Surrogate-model predictions

ML-estimated r2SCAN+rVV10 predicts that CrB(021)/β-W(110) has an ideal work of separation (W$_{sep}$) of 6.4 J/m2.

ML-estimated r2SCAN+rVV10 gives MgAg(110)/TiGa$_3$(112) an ideal work of separation (W$_{sep}$) of 1.88 J/m2.